MgNi$_3$ (space group P6$_3$/mmc) by ML-r2SCAN → plasma energy 4.02 eV
Ta$_6$In$_8$Co$_3$N$_9$ (space group P6$_3$mc) by ML-r2SCAN → plasma energy 2.64 eV
Mn6BP (space group C2) by ML-r2SCAN → plasma energy 1.30 eV
Y8Ni7Ag8Ir (space group Pmma) by ML-r2SCAN → plasma energy 2.94 eV
MgTa$_2$MoPbW (space group P4mm) by ML-r2SCAN → plasma energy 3.73 eV
TiNb$_2$Mo$_6$ (space group P$\bar{3}$1m) by ML-r2SCAN → plasma energy 6.06 eV
Sr$_2$Ca$_5$In$_3$B$_2$Pt$_7$ (space group R$\bar{3}$m) by ML-r2SCAN → plasma energy 2.71 eV
Ti2TaMo3 (space group Cmmm) by ML-r2SCAN → plasma energy 6.39 eV
Al$_5$Ni (space group C2/m) by ML-r2SCAN → plasma energy 6.91 eV
La6Y8As2PtS10 (space group I4mm) by ML-r2SCAN → plasma energy 3.19 eV
Sc$_2$Cu$_2$GeO$_4$Te$_2$ (space group I4/mmm) by ML-r2SCAN+rVV10 → plasma energy 2.22 eV
La2Co3AgGe4 (space group P-4m2) by ML-r2SCAN → plasma energy 2.42 eV
CaMn (space group Pm$\bar{3}$m) by ML-r2SCAN → plasma energy 3.57 eV
BaSi$_2$ (space group I4$_1$/amd) by ML-r2SCAN, from the Fermi surface → direction-averaged plasma frequency 3.21 eV
Y5NiCo4 (space group P4/mmm) by ML-r2SCAN → plasma energy 3.40 eV
La$_{14}$ScAl (space group P4/mmm) by ML-r2SCAN → plasma energy 2.73 eV
TaZnTeRh$_6$ (space group P$\bar{3}$1m) by ML-r2SCAN → plasma energy 3.29 eV
Hf$_4$Zr$_{12}$Mn$_3$Co$_9$As$_4$ (space group I4mm) by ML-r2SCAN → plasma energy 2.20 eV
La$_3$PdCu$_3$ (space group Cmcm) by ML-r2SCAN → plasma energy 2.81 eV
CeEr2In3Cu2Ni (space group I-4m2) by ML-r2SCAN → plasma energy 2.59 eV
La$_7$Sc$_{12}$P$_3$PtBr$_{30}$ (space group P2/m) by ML-r2SCAN+rVV10 → plasma energy 0.86 eV
Hf$_4$ZrGa (space group C2/m) by ML-r2SCAN → plasma energy 3.27 eV
CoPt$_5$Sn (space group P4/mmm) by ML-r2SCAN → plasma energy 4.48 eV
Dy$_6$ZnInPb$_3$Au$_6$ (space group P4/mbm) by ML-r2SCAN → plasma energy 3.15 eV
Ca$_2$NiOsO$_6$ (space group C2/m) by ML-r2SCAN+U → plasma energy 1.05 eV
MoWGe (space group I4/mmm) by ML-r2SCAN+rVV10 → plasma energy 3.91 eV
La3RhSb (space group Pnma) by ML-r2SCAN+rVV10, from the Fermi surface → direction-averaged plasma frequency 1.68 eV
Sc$_3$VZn$_3$Ga$_3$W$_2$ (space group P4$_2$/mmc) by ML-r2SCAN → plasma energy 2.57 eV
BaZnSbTe$_4$ (space group P2$_1$/m) by ML-r2SCAN → plasma energy 2.18 eV
CaIr3Ga2 (space group P6/mmm) by ML-r2SCAN → plasma energy 5.46 eV
SrPtCu$_2$Ga (space group Imm2) by ML-r2SCAN → plasma energy 5.27 eV
Sr$_5$Ag$_2$Ga (space group I4/mcm) by ML-r2SCAN → plasma energy 2.05 eV